A fitted model's guesses for possibly hypothetical materials (not calculations)

At the ML-r²SCAN+U level, Si and U on each other's sites in cubic Ni₁₆USi₇O₃₂ (P4̄3m, No. 215) (charge: 0) shows an energy cost of swapping two nearby atoms of 4.58 eV.
According to ML-r²SCAN+rVV10, the TaAsS bilayer (remark: this method failed a lab check) has a reversible work of separation per unit interface area of 0.396 J/m2.
At the ML-HSE06 hybrid DFT level, Si on P's site in YP5 (P21/m) (remark: further charges may be stable) shows an acceptor ionization energy (0/−1) of 0.22 eV.
At the ML-r2SCAN meta-GGA level, hexagonal AcEuHg₂PtPb (P6̄2m, No. 189) shows a shear modulus of 24.2 GPa.
According to ML-r2SCAN meta-GGA, the (110) face of tetragonal SnRe₂O₆ (P4₂/mnm, No. 136) has a surface energy γ of 1.40 J/m2.
According to ML-r²SCAN+rVV10 with HSE06 band edges, Hf(0001) on YAlO3(100) (orthorhombic perovskite structure) has an electron injection barrier of 2.46 eV.
According to ML-HSE06 hybrid DFT, Ga4As3P (Pmn21) has an estimated electronic band gap of 1.69 eV.
According to ML-r2SCAN meta-GGA, NaCaAlF6·H2O (C2/c) has a shear modulus of 33.5 GPa.
At the ML model of the study of adsorption in HSE06 (starting from r²SCAN+rVV10's structures) level, the (101) face of tetragonal Re₆Ge₉F₄₀ (P4/mmm, No. 123) shows a CO adsorption energy (HSE06) of -1.10 eV.
At the ML-r2SCAN meta-GGA level, the (112̄0) face of rhombohedral double perovskite Ba₂BiTaO₆ shows an E_vac − E_VBM of 5.60 eV.
At the ML-r²SCAN+rVV10 level, Ga(010) on top of TaN-ended Ta₂N(1̄21̄1) (remark: this method failed a lab check) shows an interfacial cleavage energy of 2.81 J/m2.
At the ML-r2SCAN meta-GGA level, rhombohedral LaNdO₃ (R3c, No. 161) shows a m_h* of 3.3 mₑ.